These calculated values have been blurred a little, so none is exact.

In approximate HSE06, the conduction band offset (Si0.5Ge0.5 less Si) associated with the interface of Si0.5Ge0.5 on Si(111) (remark: the alloy is an ordered stand-in) is -0.11 eV.
Entry for the N–N complex (NO–NO) in B1 magnesia: approximate HSE06 metastable transition level below conduction band (+2/+1) = 4.0 eV.
The approximate r2SCAN+rVV10 with HSE06 band edges functional places the electron barrier for a HfMo₂ (100) contact on Na₃PaF₈ (001) (remark: this method failed a lab check: a barrier's change between two metals on one substrate) at about -0.12 eV.
Approximate HSE06 puts the metastable transition level below conduction band (+7/+6) for the C–Zr complex (CO–ZrIn) in bixbyite indium sesquioxide (Ia3̄) (remark: C_O–Zr_In(+7) may not be converged) at about 1.67 eV.
For the Si₀.₅Ge₀.₅/amorphous Ti₀.₅₀(Si,Ge)0.50 interface (sample 2) with Al in place of Si at site 1 of layer 5 (neighboring atoms: 2 Ge and 2 Si), the approximate r2SCAN (VASP, relaxed) shift of the electron barrier is about 0.8 eV.
If you need the hole barrier for the crystalline HfWC₂/HfO₂ interface (remark: a learned potential made the glass; doubtful), approximate r2SCAN with HSE06 band edges gives 3.87 eV.
Approximate r²SCAN migration barrier (along [1 0 0]) for Be hopping between interstitial positions in ordered ferroelectric Hf₀.₅Zr₀.₅O₂ (2+ charge state): 1.2 eV.
With approximate r2SCAN+rVV10, the work of separation for SnO₂ (100) grown on BeO (112̄0) is about 0.57 J/m².
Here the lowest energy found relative to the nearest pair (charge -1, 4.52 Å apart) for the Ga–Sn complex (GaSi–SnSi) in diamond cubic elemental silicon is given by approximate r²SCAN as about -0.17 eV.
Here the transition level above valence band (+3/+1) for the C–H complex (C(O)–Hᵢ) in baddeleyite-type hafnium dioxide is given by approximate HSE06 as 2.42 eV.
Note that the approximate r²SCAN segregation energy (from the interior of Al0.25Ga0.75As) for the Al₀.₂₅Ga₀.₇₅As/GaAs(001) heterojunction with an interfacial F interstitial (sheet concentration of 0.78×10¹⁴ atoms/cm²) is -0.08 eV.
